# Estimates from a network trained on simulations

## P63/mmc C(0001) on Im-3m W(110)
ML-r2SCAN+rVV10 results
contact potential difference Φ(C) − Φ(W): -0.76 eV